* Ba1 Sc2 Se3 Te1 [Cmcm], paired Sc-on-Te and Te-on-Sc antisites, charge: 0: ML-r²SCAN energy to exchange two nearby atoms 5.5 eV